Machine-learning estimates.

At the ML-r²SCAN level, Zn8FeGa3O9N3 (P1) shows a magnetisation of 0.063 T. At the ML-r²SCAN level, m-LaVO4 shows a cohesive energy of 6.62 eV/atom.